formula; symmetry; case; method; remark; result
Zr3N2; R-3m; (01-15) slab; ML-RPBE; -; DFT (RPBE) adsorption energy for O* -3.21 eV
F-terminated diamond(001)–ScSe interface; -; -; ML-r2SCAN with HSE06 band edges; this method failed a lab check; n-type barrier height 0.60 eV
Cd2AsBr; Pmc21; -; ML-r2SCAN+rVV10; -; predicted energy gap 0.99 eV
SrF2(111)/OsAl2(001) interface, fit 2; -; -; ML-r2SCAN+rVV10 with HSE06 band edges; -; band offset VBM(SrF2) − VBM(OsAl2) -6.69 eV
In0.4375Al0.5625As/Al0.25Ga0.75As0.9375P0.0625 on ZnSe(001); -; -; ML-HSE06 + spin-orbit coupling; this method failed a lab check; band offset VBM(In0.4375Al0.5625As) − VBM(Al0.25Ga0.75As0.9375P0.0625) 0.00 eV
Ca2Ni3RhSi4; P312; -; ML-r²SCAN; -; ω_p 4.18 eV
junction between AlxGa1−xAs (x = 0.6875) and Al0.625Ga0.375As0.6875P0.3125, (001) orientation, at the in-plane lattice constant of GaP0.9375Sb0.0625; -; -; ML-HSE06 + spin-orbit coupling; this method failed a lab check; band offset VBM(Al0.6875Ga0.3125As) − VBM(Al0.625Ga0.375As0.6875P0.3125) 0.16 eV
amorphous HfO2-Al2O3-ZrO2 (molar ratio 75.7:13:11.3); -; -; ML-r²SCAN; a learned potential made the glass; ε(0) 17.5